Machine-learning estimates, not calculations

[surrogate r²SCAN] 4H-SiC (P6₃mc), migration of the I_C–V_C pair, singly positive: migration barrier = 5.06 eV
[ML-HSE] zinc-blende ZnS (F-43m), migration of the Y_Zn–V_Zn pair, singly negative: migration barrier = 1.61 eV
[ML-estimated r²SCAN] fluorite-type CaF₂ (Fm-3m), interstitial vanadium diffusion, triply positive: migration barrier = 2.11 eV
[ML-predicted r²SCAN] zinc-blende BN (F-43m), migration of the Cl_N–V_N pair, singly positive: migration barrier = 7.44 eV
[ML-HSE] monoclinic HfO₂ (P2₁/c), interstitial titanium diffusion, singly positive: migration barrier = 2.82 eV
[ML-HSE] orthorhombic YF₃ (Pnma), interstitial antimony diffusion, singly positive: migration barrier = 0.92 eV
[ML-estimated r²SCAN] Al2O3 (C2/m), Co migration by the interstitial mechanism, θ-phase, charge +3: migration barrier = 1.36 eV
[ML-r²SCAN] ordered ferroelectric Hf₀.₅Zr₀.₅O₂ (Pc), interstitial argon diffusion, net charge 0: migration barrier = 1.44 eV
[ML-predicted HSE] diamond-cubic C (Fd-3m), interstitial cobalt diffusion, doubly positive: migration barrier = 1.04 eV
[estimated HSE] BAs (F-43m), Mo migration by the interstitial mechanism, zinc-blende, charge +1: migration barrier = 2.61 eV
[ML-predicted HSE] Si (Fd-3m), Ti migration by the interstitial mechanism, diamond-cubic, charge +2: migration barrier = 1.49 eV
[ML-predicted r²SCAN] Cu2O (Pn-3m), Mo migration by the interstitial mechanism, cuprite, charge +1: migration barrier = 0.59 eV
[estimated r²SCAN] diamond-cubic Ge (Fd-3m), interstitial chlorine diffusion, singly negative: migration barrier = 1.21 eV
[ML-HSE] Y2O3 (Ia-3), Al migration by the interstitial mechanism, bixbyite, charge -1: migration barrier = 1.38 eV
[surrogate r²SCAN] β-Si₃N₄ (P6₃/m), interstitial zirconium diffusion, singly positive: migration barrier = 0.92 eV
[ML-estimated r²SCAN] BeO (P63mc), La migration by the vacancy mechanism, wurtzite, on Be's site, paired with a vacancy of Be, charge -1: migration barrier = 2.58 eV
[ML-HSE] bulk 2H-WSe₂ (P6₃/mmc), interstitial chromium diffusion, doubly positive: migration barrier = 1.03 eV
[estimated r²SCAN] WC-type TaN (P-6m2), migration of the Sn_N–V_N pair: migration barrier = 5.62 eV
[ML-r²SCAN] zinc-blende CdTe (F-43m), interstitial ruthenium diffusion, singly positive: migration barrier = 0.69 eV
[ML-HSE] monoclinic ZrO₂ (P2₁/c), interstitial nitrogen diffusion, singly negative: migration barrier = 2.09 eV
[ML-predicted r²SCAN] wurtzite ZnO (P6₃mc), interstitial arsenic diffusion, singly negative: migration barrier = 1.07 eV
[surrogate r²SCAN] rock-salt TaC (Fm-3m), migration of the As_Ta–V_Ta pair: migration barrier = 4.35 eV
[ML-estimated r²SCAN] bixbyite In₂O₃ (Ia-3), migration of the C_O–V_O pair, net charge 0: migration barrier = 1.98 eV
[ML-estimated r²SCAN] Cu (Fm-3m), Br migration by the vacancy mechanism, fcc, on Cu's site, paired with a vacancy of Cu: migration barrier = 0.84 eV
[surrogate r²SCAN] bixbyite Sc₂O₃ (Ia-3), migration of the Fe_Sc–V_Sc pair, doubly positive: migration barrier = 2.62 eV
[estimated HSE] zinc-blende InP (F-43m), interstitial potassium diffusion, singly positive: migration barrier = 1.2 eV
[surrogate HSE] SiO2 (P3221), Cr migration by the interstitial mechanism, α-quartz, charge +3: migration barrier = 0.46 eV
[ML-r²SCAN] fluorite-type CoSi₂ (Fm-3m), migration of the Ga_Si–V_Si pair: migration barrier = 1.94 eV
[ML-predicted HSE] GeO2 (P42/mnm), S migration by the vacancy mechanism, rutile, on O's site, paired with a vacancy of O, charge +2: migration barrier = 2.56 eV
[estimated r²SCAN] YOF (R-3m), B migration by the vacancy mechanism, rhombohedral, on Y's site, paired with a vacancy of Y, charge -3: migration barrier = 2.35 eV
[ML-r²SCAN] zinc-blende ZnTe (F-43m), interstitial tantalum diffusion, net charge +5: migration barrier = 1.69 eV
[estimated r²SCAN] rutile SnO₂ (P4₂/mnm), migration of the Fe_Sn–V_Sn pair, net charge -5: migration barrier = 2.14 eV